Values estimated by a neural network for real and hypothetical materials (not calculations):

Task: estimate the ML-r2SCAN+rVV10 result for Hf2SrNa2N4 in R-3m.
Answer: volume per atom 14.8 Å^3/atom

Q: What does ML-r2SCAN meta-GGA give for Pb3Sn2Sc2 in R-3m?
A: The volume per atom is 27.1 Å^3/atom.

Q: What does ML-r2SCAN+U give for GeN2H6WO4 in Pnma?
A: The volume per atom is 10.8 Å^3/atom.

Task: estimate the ML-HSE06 hybrid DFT result for Dy2SSe2 in P-6c2.
Answer: volume per atom 24.9 Å^3/atom

Q: What does ML-r2SCAN meta-GGA give for SnSc7ZrC3 in P4/mmm?
A: The volume per atom is 18.2 Å^3/atom.

Task: estimate the ML-r2SCAN meta-GGA result for Fe2NbC2 in P-1.
Answer: volume per atom 10.8 Å^3/atom

Task: estimate the ML-r2SCAN meta-GGA result for Al2SnPt2 in P4/mbm.
Answer: volume per atom 17.0 Å^3/atom

Q: What does ML-r2SCAN meta-GGA give for InTa3C in Cmcm?
A: The volume per atom is 16.0 Å^3/atom.

Task: estimate the ML-vdW-DF-cx result for ErAsTe in Pnma.
Answer: volume per atom 23.6 Å^3/atom

Q: What does ML-HSE06 hybrid DFT give for La3Ag2SnBi3 in C2?
A: The volume per atom is 29.9 Å^3/atom.

Q: What does ML-r2SCAN+rVV10 give for CdTiSr2O5 in P63/mmc?
A: The volume per atom is 14.4 Å^3/atom.

Task: estimate the ML-HSE06 hybrid DFT result for WSeO4 in C2.
Answer: volume per atom 14.8 Å^3/atom

Q: What does ML-r2SCAN meta-GGA give for Al8Rh4Sr in P4/n?
A: The volume per atom is 16.7 Å^3/atom.

Task: estimate the ML-r2SCAN+rVV10 result for Pt3Cu16Ca6Ba3Cs2 in Cmcm.
Answer: volume per atom 23.4 Å^3/atom

Task: estimate the ML-r2SCAN meta-GGA result for Al2TaCaSrF15 in P3c1.
Answer: volume per atom 13.9 Å^3/atom

Task: estimate the ML-r2SCAN+rVV10 result for C10H13ClN2O3S in P21.
Answer: volume per atom 9.68 Å^3/atom

Q: What does ML-r2SCAN+rVV10 give for PdAsPo in Amm2?
A: The volume per atom is 22.5 Å^3/atom.

Q: What does ML-DFT (PBEsol) give for ZnFeAs in P4/nmm?
A: The volume per atom is 14.2 Å^3/atom.

Task: estimate the ML-r2SCAN+rVV10 result for GaTi2N in P63/mmc.
Answer: volume per atom 12.9 Å^3/atom

Task: estimate the ML-r2SCAN meta-GGA result for CrSi3 in I4/mmm.
Answer: volume per atom 13.0 Å^3/atom

Task: estimate the ML-r2SCAN meta-GGA result for Mo3InCuO8 in P63mc.
Answer: volume per atom 11.7 Å^3/atom

Q: What does ML-r2SCAN meta-GGA give for Gd3BiS6 in R3?
A: The volume per atom is 26.2 Å^3/atom.

Q: What does ML-revTPSS give for Rh3MnTi2 in P4/mmm?
A: The volume per atom is 14.3 Å^3/atom.

Task: estimate the ML-HSE06+D3 result for Sr2TeBr2 in R-3m.
Answer: volume per atom 35.4 Å^3/atom